A fitted model's guesses for real and hypothetical materials (not calculations).

Calculations on SrMnCrBiO6 (Pnma) with ML-HSE06 hybrid DFT yield an electronic part of the polarisability (αel) of 18.3 Å³ per formula unit. With ML-HSE06 hybrid DFT, we obtain for Ca4V4O11 (C2/c, monoclinic) an electronic part of the polarisability (αel) of 31.5 Å³ per formula unit. With ML-HSE06 hybrid DFT, we obtain for SrCo2(PO4)2 (P-1, triclinic) an electronic part of the polarisability (αel) of 15.1 Å³ per formula unit. With ML-HSE06 hybrid DFT, we obtain for CsNaTe (P4/nmm) an electronic part of the polarisability (αel) of 13.4 Å³ per formula unit. With ML-HSE06 hybrid DFT, we obtain for MgInBTe3Se (P1, triclinic) an electronic part of the polarisability (αel) of 32.2 Å³ per formula unit. With ML-r²SCAN and r²SCAN+rVV10, we obtain for Cs3Er2I9 (P6_3/mmc, hexagonal) an electronic part of the polarisability (αel) of 70 Å³ per formula unit. Calculations on AgSc(HfO3)2 (C2/c, monoclinic) with ML-HSE06 hybrid DFT yield an electronic part of the polarisability (αel) of 16.0 Å³ per formula unit. Calculations on SrCa2I2Cl4 (Pnnm) with ML-HSE06 hybrid DFT yield an electronic part of the polarisability (αel) of 28.6 Å³ per formula unit. With ML-HSE06 hybrid DFT, we obtain for HfMn6MoPt2W2Se18 (P1, triclinic) an electronic part of the polarisability (αel) of 85 Å³ per formula unit. Calculations on CsTa(PO4)2 (C2/m, monoclinic) with ML-HSE06 hybrid DFT yield an electronic part of the polarisability (αel) of 17.4 Å³ per formula unit. With ML-r²SCAN and HSE06, we obtain for Sc7Sb4O19 (P-1, triclinic) an electronic part of the polarisability (αel) of 44.1 Å³ per formula unit. With ML-HSE06 hybrid DFT, we obtain for NaNiIO6 (P312, trigonal) an electronic part of the polarisability (αel) of 13.7 Å³ per formula unit. Calculations on LiBaBi (P-62m, hexagonal) with ML-HSE06 hybrid DFT yield an electronic part of the polarisability (αel) of 19.2 Å³ per formula unit. With ML-HSE06 hybrid DFT, we obtain for Ba3SrVO6 (R-3, rhombohedral) an electronic part of the polarisability (αel) of 21.9 Å³ per formula unit. Calculations on MnOCl (Pmmn, orthorhombic) with ML-r²SCAN+U+rVV10 and HSE06 yield an electronic part of the polarisability (αel) of 6.21 Å³ per formula unit. With ML-HSE06 hybrid DFT, we obtain for ZnIn2S2Se2 (C2, monoclinic) an electronic part of the polarisability (αel) of 26.8 Å³ per formula unit. With ML-HSE06 hybrid DFT, we obtain for CaB12O19 (Pm, monoclinic) an electronic part of the polarisability (αel) of 26.3 Å³ per formula unit. Calculations on Ca4Sc4O11 (Pm, monoclinic) with ML-r2SCAN meta-GGA yield an electronic part of the polarisability (αel) of 29.7 Å³ per formula unit. Calculations on NiPSe3 (C2/m, monoclinic) with ML-HSE06 hybrid DFT yield an electronic part of the polarisability (αel) of 21.1 Å³ per formula unit. With ML-HSE06 hybrid DFT, we obtain for Pb2BiAlSe5 (Cmc2_1, orthorhombic) an electronic part of the polarisability (αel) of 45.9 Å³ per formula unit. With ML-r²SCAN+U and HSE06, we obtain for Mn3O2(BO3) (Pbam, orthorhombic) an electronic part of the polarisability (αel) of 12.5 Å³ per formula unit. With ML-r2SCAN meta-GGA, we obtain for MgBe3O4 (Pmn2_1, orthorhombic) an electronic part of the polarisability (αel) of 6.17 Å³ per formula unit. With ML-HSE06 hybrid DFT, we obtain for KCuS4 (P2_12_12_1, orthorhombic) an electronic part of the polarisability (αel) of 17.6 Å³ per formula unit. Calculations on melilite-type Sr2ZnGe2O7 with ML-r2SCAN meta-GGA yield an electronic part of the polarisability (αel) of 17.0 Å³ per formula unit.